Estimated by a model fitted to DFT

## Pm-3n Mo3Ge(110) on Fm-3m Pt(110)
estimated r2SCAN+rVV10 results
work of separation: 6.33 J/m²

## LaGa2(10-11) [P6/mmm] on top of TiH2(101) [I4/mmm]
estimated r2SCAN+rVV10 results
work of separation: 1.57 J/m²

## Ce(001)/Mo2B(101) (CuAl2 structure) stack
estimated r2SCAN+rVV10 results
remark: this method has passed no lab check, and failed one on pairs that react
work of separation: 3.68 J/m²

## SrO(100) [Fm-3m] on top of KCl(100) [Fm-3m]
estimated r2SCAN+rVV10 results
work of separation: 0.3 J/m²

## P-62m TaN(10-11) on P-6m2 MoC(10-10)
estimated r2SCAN+rVV10 results
work of separation: 3.88 J/m²

## Pnma HfSi(210) on P213 RuSi(110)
estimated r2SCAN+rVV10 results
remark: this method failed a lab check: work of separation
work of separation: 2.98 J/m²

## P63mc MgTe(10-10) on I4/mmm Th2N2Te(101)
estimated r2SCAN+rVV10 results
work of separation: 0.72 J/m²

## Pd3B(001) [Pnma] on top of Ti2N(110) [P42/mnm]
estimated r2SCAN+rVV10 results
work of separation: 4.1 J/m²

## MoO2(101) [P42/mnm] on top of Ti3AlC2(0001) [P63/mmc]
estimated r2SCAN+rVV10 results
work of separation: 4.35 J/m²

## InS(010) [Pnnm] on top of Ag2BaS2(10-11) [P-3m1]
estimated r2SCAN+rVV10 results
work of separation: 0.63 J/m²

## I4/mcm TlSe(100) on Fm-3m Na2Se(111)
estimated r2SCAN+rVV10 results
work of separation: 0.25 J/m²

## Rb2S(110) [Fm-3m] on top of GaP(110) [F-43m]
estimated r2SCAN+rVV10 results
work of separation: 0.71 J/m²

## MgAu(100) [Pm-3m] on top of Ti3AlN(100) [Pm-3m]
estimated r2SCAN+rVV10 results
work of separation: 2.7 J/m²

## ZrMo2(111) [Fd-3m] on top of ZrIr3(111) [Pm-3m]
estimated r2SCAN+rVV10 results
work of separation: 5.67 J/m²

## Pt(111) [Fm-3m] on top of K2S3(100) [Cmc21]
estimated r2SCAN+rVV10 results
remark: this method failed a lab check: work of separation
work of separation: 1.52 J/m²

## P4/nmm TaMoN(001) on Pa-3 MgTe2(100)
estimated r2SCAN+rVV10 results
remark: this method failed a lab check: work of separation
work of separation: 0.89 J/m²